tetragonal AlO (P4_12_12, No. 92) was studied in ML-DFT (r2SCAN), where its electron effective mass including polaronic renormalisation equals 1.34 m_e.

Within ML-DFT (r2SCAN), K2ZnF4 (Pnma) is found to have an electron effective mass including polaronic renormalisation of 2.13 m_e.

Within ML-r²SCAN+rVV10 and r²SCAN, monoclinic As3Rb2Sb3Sr4 (P2_1/c, No. 14) is found to have an electron effective mass including polaronic renormalisation of 0.78 m_e.

monoclinic Al2O5Sr2 (C2/m, No. 12) was studied in ML-DFT (r2SCAN), where its electron effective mass including polaronic renormalisation equals 0.74 m_e.

triclinic In4O12Si3 (P1, No. 1) was studied in ML-DFT (r2SCAN), where its electron effective mass including polaronic renormalisation equals 0.53 m_e.

orthorhombic B2CaS4 (Cccm, No. 66) was studied in ML-DFT (r2SCAN), where its electron effective mass including polaronic renormalisation equals 0.72 m_e.

orthorhombic Na2Se3 (Cmc2_1, No. 36) was studied in ML-r²SCAN+rVV10 and r²SCAN, where its electron effective mass including polaronic renormalisation equals 0.49 m_e.

Within ML-r²SCAN+rVV10 and r²SCAN, tetragonal CdF3K (I4/m, No. 87) is found to have an electron effective mass including polaronic renormalisation of 1.50 m_e.

triclinic C12H12Br2ScN2O2 (P-1, No. 2) was studied in ML-r²SCAN+rVV10 and r²SCAN, where its electron effective mass including polaronic renormalisation equals 7.8 m_e.

Ba3MgPtO6 (R-3c) was studied in ML-DFT (r2SCAN), where its electron effective mass including polaronic renormalisation equals 11.8 m_e.

orthorhombic AlNaSSe (I2_12_12_1, No. 24) was studied in ML-DFT (r2SCAN), where its electron effective mass including polaronic renormalisation equals 0.384 m_e.

Within ML-DFT (r2SCAN), orthorhombic S5Sb2Zr (Pnma, No. 62) is found to have an electron effective mass including polaronic renormalisation of 0.98 m_e.